Machine-learning estimates for materials that may not exist

crystal & method & remark & φ_Bn [eV] \\
\hline
VIr/Ge(110) & ML-r2SCAN with HSE06 band edges & this method failed a lab check & 0.57 \\
Ni5Ga3/Si(001), with Te segregation & ML-r2SCAN with HSE06 band edges & this method failed a lab check & 0.36 \\
PdCu3/BeTe(001) & ML-r2SCAN with HSE06 band edges & this method failed a lab check & 1.93 \\
ZrB2/AlSb(001) & ML-r2SCAN with HSE06 band edges & this method failed a lab check & 0.91 \\
Nb3Sn/AlN(10-10) & ML-r2SCAN with HSE06 band edges & this method failed a lab check & 2.59 \\
VIr3/diamond(110) & ML-r2SCAN with HSE06 band edges & this method failed a lab check & 4.31 \\
ZrW2 on GaN(0001) & ML-r2SCAN with HSE06 band edges & this method failed a lab check & 0.72 \\
PtCoO2 on InGaP2(001) & ML-r2SCAN with HSE06 band edges & this method failed a lab check & 0.76 \\
Ni5Ga3 on In2AsP(001) & ML-r2SCAN with HSE06 band edges & this method failed a lab check & 0.03 \\
Au3Cu/Cd2SeTe(110) & ML-r2SCAN with HSE06 band edges & this method failed a lab check & 0.09 \\
V/diamond(110) & ML-r2SCAN with HSE06 band edges & this method failed a lab check & 4.32 \\
Zr/Ge(110) & ML-r2SCAN with HSE06 band edges & this method failed a lab check & 0.59 \\
ZrNi2Ga/α-Ga2O3(0001) & ML-r2SCAN with HSE06 band edges & this method failed a lab check & 0.17 \\
InBi on InAlAs2(110) & ML-r2SCAN with HSE06 band edges & this method failed a lab check & 0.75 \\
Pt3Sn/c-BN(110) & ML-r2SCAN with HSE06 band edges & this method failed a lab check & 2.79 \\
Ni3Si/In2AsP(001) & ML-r2SCAN with HSE06 band edges & this method failed a lab check & 0.04 \\